# Approximate values from a learned model for materials that may not exist

Tl2SiSe3 [C2/c]
functional: ML-r²SCAN+rVV10
remark: without LO-TO splitting
highest-frequency Γ mode without LO–TO splitting: 470 cm-1